Estimates, from a fitted model

Columns: ML-estimated band gap E_g [eV]; ML-estimated high-frequency dielectric constant; ML-estimated thermal conductivity κ [W/(cm K)]; ML-estimated incompressibility [GPa]
Eu1.9Hg0.1CuSe3 1.46 9.2 0.011 57
RbBi(SeO3)2 3.60 3.77 0.009 30
ZnCd3(TeCl2)2 2.79 4.53 0.0068 30
RePS 1.43 14.0 0.22 180
CdTeI 2.03 7.1 0.0056 20
Dy3GeAgSe7 1.86 7.7 0.0073 62
As0.6Sb1.4S3 1.81 10.7 0.010 24
GeBi3SbSe7 0.49 21.8 0.0062 45
La0.97Pr0.03P3O9 8.02 2.64 0.029 68
CsCdSbSe3 1.84 6.1 0.0045 18
Tl0.08Rb0.92SmS2 3.29 4.72 0.016 43
CsCuZrSe0.18S2.82 1.34 6.9 0.008 42
Fe(ClO3)3 3.00 3.19 0.025 23
SnS0.21Se1.79 1.25 9.2 0.030 34
Cu2.06Mn0.153Zn0.867Ge0.57Si0.41Se4 1.61 8.2 0.019 68
PtN3 2.13 9.2 0.38 80